Estimated by a model fitted to DFT

At the surrogate r²SCAN+rVV10 level, a film of tetragonal LaCuOSe(101) on rhombohedral RbLaS2(10-14) shows a W_sep of 0.6 J/m^2. According to surrogate r²SCAN+rVV10, a film of tetragonal IrO2(101) on tetragonal CoPt(100) has a W_sep of 3.25 J/m^2. At the surrogate r²SCAN+rVV10 level, a film of tetragonal WSi2(001) on cubic RuSi(110) (remark: this method failed a lab check: work of separation) shows a W_sep of 3.82 J/m^2. At the surrogate r²SCAN+rVV10 level, Im-3m Cr(100) on R-3m Sr2NI(10-14) (remark: this method failed a lab check: work of separation) shows a W_sep of 1.13 J/m^2. At the surrogate r²SCAN+rVV10 level, Pnma Ni2Si(100) on Fm-3m CaF2(110) (remark: this method failed a lab check: work of separation) shows a W_sep of 0.83 J/m^2. According to surrogate r²SCAN+rVV10, a film of cubic Cu3NbSe4(100) on cubic BaSnO3(100) has a W_sep of 0.89 J/m^2. According to surrogate r²SCAN+rVV10, the Y(0001)–ZnTiO3(10−14) (ilmenite type) interface (remark: this method failed a lab check: a work of adhesion's change between two substrates) has a W_sep of 2.99 J/m^2. At the surrogate r²SCAN+rVV10 level, Fm-3m NbC(100) on Cmmm Nb5B6(010) shows a W_sep of 5.68 J/m^2. At the surrogate r²SCAN+rVV10 level, a film of orthorhombic PtSi(011) on tetragonal NbGa3(101) shows a W_sep of 2.49 J/m^2. According to surrogate r²SCAN+rVV10, a film of tetragonal TiAl(101) on cubic YSe(100) has a W_sep of 1.62 J/m^2. At the surrogate r²SCAN+rVV10 level, a film of cubic GaP(100) on cubic BeTe(100) shows a W_sep of 1.5 J/m^2. According to surrogate r²SCAN+rVV10, a film of cubic Co(100) on orthorhombic CaCl2(110) (remark: this method failed a lab check: work of separation) has a W_sep of 0.55 J/m^2.